Within ML-r2SCAN meta-GGA, Ca₃Y in contact with amorphous ZrO₂ (remark: a learned potential made the glass; this method failed a lab check) is found to have a Φm,eff of 3.54 eV.

Within ML-r2SCAN meta-GGA, crystalline Hf₃Sn in contact with amorphous ZrO₂ (remark: a learned potential made the glass; this method failed a lab check) is found to have a Φm,eff of 3.61 eV.

Lu3Cu on amorphous SiO2 was studied in ML-r2SCAN meta-GGA (remark: a learned potential made the glass; this method failed a lab check), where its Φm,eff equals 3.32 eV.

InSi₃ in contact with amorphous HfO₂ was studied in ML-r2SCAN meta-GGA (remark: a learned potential made the glass; this method failed a lab check), where its Φm,eff equals 3.81 eV.

crystalline V₃ZrN₄ in contact with amorphous Al₂O₃, with 7 interfacial O atoms per nm² was studied in ML-r2SCAN meta-GGA (remark: a learned potential made the glass; this method failed a lab check), where its Φm,eff equals 5.50 eV.

PtCa in contact with amorphous ZrO₂ was studied in ML-r2SCAN meta-GGA (remark: a learned potential made the glass; this method failed a lab check), where its Φm,eff equals 3.60 eV.

PdHf in contact with amorphous Al₂O₃ was studied in ML-r2SCAN meta-GGA (remark: a learned potential made the glass; this method failed a lab check), where its Φm,eff equals 3.87 eV.

crystalline WZrC₂ in contact with amorphous Al₂O₃ was studied in ML-r2SCAN meta-GGA (remark: a learned potential made the glass; this method failed a lab check), where its Φm,eff equals 3.86 eV.

Lu3Ir on amorphous HfO2 was studied in ML-r2SCAN meta-GGA (remark: a learned potential made the glass; this method failed a lab check), where its Φm,eff equals 3.28 eV.

Ta₃Rh in contact with amorphous HfO₂ was studied in ML-r2SCAN meta-GGA (remark: a learned potential made the glass; this method failed a lab check), where its Φm,eff equals 3.79 eV.

Within ML-r2SCAN meta-GGA, crystalline HfNb in contact with amorphous ZrO₂ (remark: a learned potential made the glass; this method failed a lab check) is found to have a Φm,eff of 3.62 eV.

Within ML-r2SCAN meta-GGA, crystalline Ta₃Be in contact with amorphous Al₂O₃, with 4.5 interfacial O atoms per nm² (remark: a learned potential made the glass; this method failed a lab check) is found to have a Φm,eff of 3.94 eV.